ML estimates for possibly hypothetical materials (not first-principles results)

CaBiO3 (C2/m) / ML-r2SCAN / CBM effective mass: 0.52 m_0
In3O3(PO4) (P21/c) / ML-r2SCAN / CBM effective mass: 0.32 m_0
triclinic C₁₀H₁₁DyO₄S (P-1) / ML-r²SCAN+rVV10 / CBM effective mass: 5.2 m_0
TiNbTl3I6Br6 (R3m) / ML-r²SCAN+rVV10 / CBM effective mass: 2.45 m_0
monoclinic WCuCs₃SeS₄ (P2₁/m) / ML-r2SCAN / CBM effective mass: 3.1 m_0
monoclinic Sr₅CaBr₁₂ (strontium calcium bromide) (C2/m) / ML-r²SCAN+rVV10 / CBM effective mass: 0.48 m_0
cubic MgB₂C₂ (I-43m) / ML-r2SCAN / CBM effective mass: 0.45 m_0
monoclinic KLa₂NbO₆ (potassium lanthanum niobium oxide) (P2₁/c) / ML-r2SCAN / CBM effective mass: 2.8 m_0